Learned estimates of DFT results for materials that may not exist (not calculations)

1. AlCd2AgTe4 [#121], Ag_Cd defect, in the growth that favours it most: ML-r2SCAN+rVV10 with HSE06 band edges (remark: further charges may be stable) E_form at the VBM (q = -1) 0.9 eV
2. In4As3P [#25], S_P defect, in the growth that favours it most: ML-r2SCAN+rVV10 with HSE06 band edges (remark: further charges may be stable) E_form at the VBM (q = -1) 2.3 eV
3. AlGaP2 [#160], Mg_Ga defect, in the growth that favours it most: ML-r2SCAN with HSE06 band edges (remark: further charges may be stable) E_form at the VBM (q = -1) 1.7 eV
4. HgMg3Te4 [#215], H_i defect, in the growth that favours it most: ML-r2SCAN+rVV10 with HSE06 band edges (remark: further charges may be stable) E_form at the VBM (q = -1) 3.3 eV
5. AgInGe2Te2As2 [#2], Se_Te defect, in the growth that favours it most: ML-r2SCAN with HSE06 band edges (remark: further charges may be stable) E_form at the VBM (q = -1) 1.1 eV
6. Au2SrS2 [#141], P_S defect, in the growth that favours it most: ML-r2SCAN+rVV10 with HSE06 band edges (remark: further charges may be stable) E_form at the VBM (q = -1) 4.0 eV
7. Sr6SeS5 [#12], O_Se defect, in the growth that favours it most: ML-r2SCAN+rVV10 with HSE06 band edges (remark: further charges may be stable) E_form at the VBM (q = -1) 4.8 eV
8. Ca3ZrSi2O9 [P21/c], interstitial H, in the growth that favours it most: ML-r2SCAN with HSE06 band edges (remark: further charges may be stable) E_form at the VBM (q = -1) 6.3 eV
9. Zn2GeSiAs4 [#82], O_As defect, in the growth that favours it most: ML-r2SCAN with HSE06 band edges (remark: further charges may be stable) E_form at the VBM (q = -1) 3.3 eV
10. Ba3Te2O9 [#194], Y_Ba defect, in the growth that favours it most: ML-r2SCAN with HSE06 band edges (remark: further charges may be stable) E_form at the VBM (q = -1) 6.1 eV
11. ScAgSe2 [#164], Mg_Sc defect, in the growth that favours it most: ML-r2SCAN with HSE06 band edges (remark: further charges may be stable) E_form at the VBM (q = -1) 0.6 eV
12. InScSe2 [#160], N_Se defect, in the growth that favours it most: ML-r2SCAN+rVV10 with HSE06 band edges (remark: further charges may be stable) E_form at the VBM (q = -1) 0.9 eV
13. Ga3AlSb4 [P-43m], Mg on Ga's site, in the growth that favours it most: ML-r2SCAN+rVV10 with HSE06 band edges (remark: further charges may be stable) E_form at the VBM (q = -1) 0.9 eV
14. Sb2Se3 (antimony selenide) [#62], F_Se defect, in the growth that favours it most: ML-r2SCAN+rVV10 with HSE06 band edges (remark: further charges may be stable) E_form at the VBM (q = -1) 1.9 eV
15. LuAsSe3 [P21/m], Zr on Lu's site, in the growth that favours it most: ML-r2SCAN+rVV10 with HSE06 band edges (remark: further charges may be stable) E_form at the VBM (q = -1) 1.9 eV
16. MgAl2S4 (magnesium thioaluminate) [#166], N_S defect, in the growth that favours it most: ML-r2SCAN+rVV10 with HSE06 band edges (remark: further charges may be stable) E_form at the VBM (q = -1) 2.9 eV
17. BiY2GaS6 [P21/m], interstitial H, in the growth that favours it most: ML-r2SCAN+rVV10 with HSE06 band edges (remark: further charges may be stable) E_form at the VBM (q = -1) 3.4 eV
18. SrS (strontium sulfide) [#225], Os_Sr defect, in the growth that favours it most: ML-r2SCAN+rVV10 with HSE06 band edges (remark: further charges may be stable) E_form at the VBM (q = -1) 5.2 eV
19. SrCO3 (strontium carbonate) [#62], Cu_i defect, in the growth that favours it most: ML-r2SCAN with HSE06 band edges (remark: further charges may be stable) E_form at the VBM (q = -1) 8.9 eV
20. CdMgTe2 [#31], Ni_Mg defect, in the growth that favours it most: ML-r2SCAN+rVV10 with HSE06 band edges (remark: further charges may be stable) E_form at the VBM (q = -1) 2.3 eV
21. orthorhombic Ag8GeS6, Cl_S defect, in the growth that favours it most: ML-r2SCAN with HSE06 band edges (remark: further charges may be stable) E_form at the VBM (q = -1) 3.0 eV
22. ZnHgS2 [#115], Li_Hg defect, in the growth that favours it most: ML-r2SCAN with HSE06 band edges (remark: further charges may be stable) E_form at the VBM (q = -1) 0.9 eV
23. KAu3O2 [C2/m], Ba on Au's site, in the growth that favours it most: ML-r2SCAN with HSE06 band edges (remark: further charges may be stable) E_form at the VBM (q = -1) 4.5 eV